triclinic Sr₂V₂O₇ (P-1); ML-r2SCAN meta-GGA; electron density-of-states effective mass 17 m₀
rhombohedral CuOCN (R3m); ML-r2SCAN meta-GGA; electron density-of-states effective mass 4 m₀
tetragonal Zn₅In₂Te₈ (I-4m2); ML-r2SCAN+rVV10; electron density-of-states effective mass 0.16 m₀
Cs3Co(CO3)(PO4) (P21); ML-r2SCAN+U; electron density-of-states effective mass 18 m₀
tetragonal MoO(AsO₄) (P4/n); ML-r2SCAN+U; electron density-of-states effective mass 4 m₀
monoclinic CsRbF₈ (P2₁/c); ML-r2SCAN+rVV10; electron density-of-states effective mass 17 m₀
monoclinic Ca₃SnSe₄ (Cm); ML-r2SCAN+rVV10; electron density-of-states effective mass 0.7 m₀
triclinic LaCu₄GeP₁₄Au₄ (P-1); ML-r2SCAN meta-GGA; electron density-of-states effective mass 0.6 m₀
monoclinic NaCa₂Fe₂N₃ (C2/c); ML-r2SCAN meta-GGA; electron density-of-states effective mass 2.6 m₀
monoclinic TlCd₃Cl₇ (C2/m); ML-r2SCAN+rVV10; electron density-of-states effective mass 0.7 m₀
orthorhombic As(SH)S (Pnma); ML-r2SCAN+rVV10; electron density-of-states effective mass 1.5 m₀
orthorhombic Mg₄MnTe₅ (Cccm); ML-r2SCAN+rVV10; electron density-of-states effective mass 1.7 m₀
monoclinic CaMgCd₂S₄ (Pc); ML-r2SCAN+rVV10; electron density-of-states effective mass 0.3 m₀
CaHfF6 (C2/m); ML-r2SCAN+U+rVV10; electron density-of-states effective mass 0.7 m₀
cubic RhPTe (P2₁3); ML-r2SCAN meta-GGA; electron density-of-states effective mass 3 m₀
monoclinic C₂H₂ClN₃Zn (P2₁/m); ML-r2SCAN+rVV10; electron density-of-states effective mass 3 m₀
K5Na2Li5Np3Br24 (P-31c); ML-r2SCAN+rVV10; electron density-of-states effective mass 15 m₀
Ba6Se7 (P21/m); ML-HSE06 hybrid DFT; electron density-of-states effective mass 1.5 m₀
tetragonal Rb₅Pr₄Ti₄O₁₆F (I-4); ML-r2SCAN meta-GGA; electron density-of-states effective mass 7 m₀
CsAgTe2 (C2/m); ML-r2SCAN meta-GGA; electron density-of-states effective mass 1.1 m₀
monoclinic Ca₂YTaN₄ (P2/m); ML-r2SCAN meta-GGA; electron density-of-states effective mass 0.5 m₀
monoclinic Y₂P₄O₁₃ (C2/c); ML-r2SCAN meta-GGA; electron density-of-states effective mass 0.6 m₀
monoclinic Ga₉O₂₂ (P2₁); ML-r2SCAN+U; electron density-of-states effective mass 14 m₀
tetragonal BeCdGe₂P₄ (I-42m); ML-r2SCAN meta-GGA; electron density-of-states effective mass 0.3 m₀
monoclinic Na₂WF₈ (C2/m); ML-r2SCAN+U+rVV10; electron density-of-states effective mass 18 m₀
C10H10Br2O2 (P21/c); ML-r2SCAN+rVV10; electron density-of-states effective mass 5 m₀
orthorhombic InPO₄ (Cmcm); ML-r2SCAN+U; electron density-of-states effective mass 0.4 m₀
Li3MnS3O8 (C2/c); ML-r2SCAN+U; electron density-of-states effective mass 7 m₀
monoclinic K₂SnRh₂O₆ (C2/m); ML-r2SCAN meta-GGA; electron density-of-states effective mass 5 m₀
monoclinic RuZrO₄ (P2₁/c); ML-r2SCAN meta-GGA; electron density-of-states effective mass 4 m₀
Ba3PbZr2O9 (P-3m1); ML-r2SCAN meta-GGA; electron density-of-states effective mass 0.9 m₀
monoclinic Ba₂PF₇ (C2/c); ML-r2SCAN meta-GGA; electron density-of-states effective mass 5 m₀